Surrogate-model predictions for known or invented materials (not calculations):

We ran ML-DFT (r2SCAN) on HfNaRbO3 (C2/c, monoclinic) and found that its formation energy from the elements is -2.75 eV per atom. We ran ML-DFT (r2SCAN) on ZnTi4B6 (P-6m2, hexagonal) and found that its formation energy from the elements is -0.89 eV per atom. When AgSO2PF6 (P21/c, monoclinic) is calculated with ML-DFT (r2SCAN), the formation energy from the elements is -2.04 eV per atom. When AgMg2InS4 (Cm) is calculated with ML-r2SCAN+rVV10, the formation energy from the elements is -1.07 eV per atom. When Cu15Nb2V3S20 (P-42m) is calculated with ML-HSE06+D3, the formation energy from the elements is -0.69 eV per atom. When SnNb2Li (Fm-3m, cubic) is calculated with ML-DFT (r2SCAN), the formation energy from the elements is -0.04 eV per atom. We ran ML-DFT (r2SCAN) on La2Ir2Sc (Cm, monoclinic) and found that its formation energy from the elements is -0.81 eV per atom. We ran ML-DFT (r2SCAN) on Ti16Zn3GaCu4C8 (Pmm2) and found that its formation energy from the elements is -0.60 eV per atom. We ran ML-r2SCAN+rVV10 on AlGaSrTe3Se (P1, triclinic) and found that its formation energy from the elements is -1.00 eV per atom. When Ni12GaSb11Se12 (P3, trigonal) is calculated with ML-r2SCAN+rVV10, the formation energy from the elements is -0.34 eV per atom. We ran ML-DFT (r2SCAN) on Mg3TaMnNb6TePd2 (Amm2, orthorhombic) and found that its formation energy from the elements is -0.18 eV per atom. We ran ML-r2SCAN+rVV10 on BePb26S27 (I4/mmm, tetragonal) and found that its formation energy from the elements is -0.66 eV per atom. When W2Pt12Pd9Mo (C2/c, monoclinic) is calculated with ML-DFT (r2SCAN), the formation energy from the elements is -0.19 eV per atom. When Nb3CaLiO6 (P-6c2, hexagonal) is calculated with ML-DFT (r2SCAN), the formation energy from the elements is -2.78 eV per atom. We ran ML-r2SCAN+rVV10 on UY3Na3S8 (R-3m, rhombohedral) and found that its formation energy from the elements is -2.05 eV per atom. When KNaS (P4/nmm) is calculated with ML-DFT (r2SCAN), the formation energy from the elements is -1.30 eV per atom.